Q: What does ML-HSE06 on a learned potential's paths give for Mg diffusion via vacancies in MgAs$_{2}$O$_{4}$ (space group P4$_{2}$/mbc) (ion charge: 2, path: the easiest)?
A: The diffusion barrier is 1.30 eV.

Task: estimate the ML-r²SCAN result for Ga$_{3}$YCaAs$_{2}$O$_{12}$ (space group C2).
Answer: high-frequency relative permittivity 3.56

Q: What does ML-r²SCAN give for the (10$\bar{1}$2) face of WIr$_{3}$Mo$_{2}$O$_{15}$ (space group P$\bar{6}$2m)?
A: The E$_{surf}$ is 1.01 J/m2.

Q: What does ML-r²SCAN give for the (001) surface of Cr2Pt5Cu2 (space group I4/mmm)?
A: The E$_{surf}$ is 1.72 J/m2.

Task: estimate the ML-HSE06 with spin–orbit coupling result for the SiGe (Ge content 90.625%)/In$_{0.4375}$Al$_{0.0625}$Ga$_{0.5}$P heterojunction, strained to GaAs$_{0.875}$Sb$_{0.125}$ (001) (remark: this method failed a lab check).
Answer: conduction band lineup (In$_{0.4375}$Al$_{0.0625}$Ga$_{0.5}$P measured from Si$_{0.09375}$Ge$_{0.90625}$) 0.29 eV

Q: What does ML-r²SCAN+rVV10 with HSE06 band edges give for a face-centered cubic silver(100) contact on cubic barium fluoride (111) (remark: this method failed a lab check)?
A: The n-SBH is 3.25 eV.

Task: estimate the ML-r²SCAN+rVV10 with HSE06 band edges result for the monolayer palladium diselenide/nickel ditelluride interface (remark: this method failed a lab check).
Answer: n-SBH 0.92 eV

Q: What does ML-r²SCAN give for the (0001) face of OsTi$_{2}$ (space group P$\bar{3}$m1)?
A: The work function is 3.48 eV.

Task: estimate the ML-r²SCAN+rVV10 result for the interface between bismuth(0001) and TiAl-terminated antiperovskite-structured Ti$_{3}$AlC(001) (remark: this method failed a lab check).
Answer: separation work 1.25 J/m2

Q: What does ML-r²SCAN give for the (001) surface of AlTaO4 (space group Pbcn)?
A: The ionisation energy is 8.09 eV.

Q: What does ML-r²SCAN with HSE06 band edges give for ZrAg on GaAs(110) (remark: this method failed a lab check)?
A: The n-SBH is 0.53 eV.

Q: What does ML-r²SCAN give for BeBPSO$_{8}$ (space group P2)?
A: The predicted electronic band gap is 7.40 eV.

Q: What does ML-r²SCAN+rVV10 give for Cu$_{2}$NaK$_{3}$Si$_{2}$O$_{8}$ (space group Pca2$_{1}$) (temperature: 300)?
A: The mean κ$_{lat}$ at 300 K with no phonon–isotope scattering (r2SCAN phonon BTE) is 1.19 W/(m K).

Task: estimate the ML-r²SCAN result for an amorphous SiO$_{2}$/HfO$_{2}$ gate stack with 50% Dy–50% Pa oxide dipole layer (remark: a learned potential made the glass; this method failed a lab check; the HfO2 is largely crystalline).
Answer: V$_{t}$ shift -0.183 V

Task: estimate the ML-r²SCAN result for LiNiS2 (space group I-42d).
Answer: mean linear CTE at 300 K 9.1 ppm/°C

Task: estimate the ML-r²SCAN+rVV10 result for glassy Al$_{2}$O$_{3}$–ZrO$_{2}$–SiO$_{2}$ (48.1 mol% Al$_{2}$O$_{3}$, 41.5 mol% ZrO$_{2}$, 10.4 mol% SiO$_{2}$) (remark: a learned potential made the glass).
Answer: formation energy relative to the pure elements -3.33 eV per atom

Task: estimate the ML-r²SCAN with HSE06's shift result for glassy La$_{0.56}$Si$_{0.44}$O$_{1.23}$N$_{0.33}$ (remark: a learned potential made the glass; this method failed a lab check).
Answer: predicted band gap energy by the Tauc method 4.38 eV

Q: What does ML-r²SCAN+rVV10 give for NbBr$_{3}$ (space group Pmmn)?
A: The hole eff. mass is 4.0 mₑ.

Q: What does ML-r²SCAN+rVV10 with HSE06 band edges give for Fm-3m Li2Te(111) on Fm-3m Rb2Se(110)?
A: The valence band lineup (Li$_{2}$Te measured from Rb$_{2}$Se) is 0.15 eV.

Q: What does ML-HSE06 with spin–orbit coupling give for the AlAsSb (Sb content 62.5%)/InAsP (P content 50%) heterojunction, strained to InP (001) (remark: this method failed a lab check)?
A: The conduction band lineup (InAs$_{0.5}$P$_{0.5}$ measured from AlAs$_{0.375}$Sb$_{0.625}$) is -0.84 eV.

Q: What does ML-r²SCAN give for crystalline TaWN$_{2}$ on an a-ZrO$_{2}$ substrate (remark: a learned potential made the glass; this method failed a lab check)?
A: The EWF is 4.40 eV.

Q: What does ML-HSE06 with spin–orbit coupling give for the Cd$_{0.9375}$Mg$_{0.0625}$Se$_{0.5625}$Te$_{0.4375}$/Hg$_{0.5}$Mg$_{0.5}$Se$_{0.625}$Te$_{0.375}$ heterojunction, strained to InP (001) (remark: this method failed a lab check)?
A: The conduction band lineup (Hg$_{0.5}$Mg$_{0.5}$Se$_{0.625}$Te$_{0.375}$ measured from Cd$_{0.9375}$Mg$_{0.0625}$Se$_{0.5625}$Te$_{0.4375}$) is -0.20 eV.

Q: What does ML-HSE06 give for CuSr$_{2}$S$_{3}$ (space group Immm)?
A: The formation energy is -1.59 eV per atom.

Q: What does ML-r²SCAN+rVV10 give for Li$_{9}$TeAs$_{6}$Se$_{2}$ (space group I$\bar{4}$m2)?
A: The unscreened plasma frequency is 4.00 eV.

Task: estimate the ML-r²SCAN result for the (1 1 0) face of Zn$_{2}$Mo$_{4}$TiY (space group P4/mmm).
Answer: E$_{surf}$ 1.76 J/m2

Task: estimate the ML-r²SCAN result for the (1 0 1) face of ReV$_{2}$F (space group P4bm).
Answer: work function 4.07 eV

Task: estimate the ML-r²SCAN+rVV10 result for the (0 2 1) face of InBa$_{2}$P$_{2}$ (space group Cmc2$_{1}$).
Answer: work function 2.30 eV

Q: What does ML-r²SCAN+rVV10 give for glassy La$_{0.93}$Hf$_{0.07}$O$_{1.36}$N$_{0.12}$ (remark: a learned potential made the glass)?
A: The mass density (ρ) is 6.39 g cm⁻³.

Q: What does ML-r²SCAN give for Mn$_{2}$RhNiY (space group P4/nmm)?
A: The unscreened plasma frequency is 2.72 eV.

Task: estimate the ML-r²SCAN+rVV10 with HSE06 band edges result for a tetragonal Pt$_{3}$Ge(101) contact on trigonal neodymium oxyselenide (0001) (remark: this method failed a lab check; 4f levels left out).
Answer: n-SBH 1.89 eV

Task: estimate the ML-r²SCAN+rVV10 with HSE06 band edges result for F-43m AgI(110) on I-42d CuGaS2(110).
Answer: valence band lineup (AgI measured from CuGaS$_{2}$) -0.31 eV

Q: What does ML-r²SCAN+rVV10 give for glassy In$_{20}$Te$_{72}$Se$_{8}$ (at.%) (remark: a learned potential made the glass)?
A: The formation energy relative to the pure elements is -0.13 eV per atom.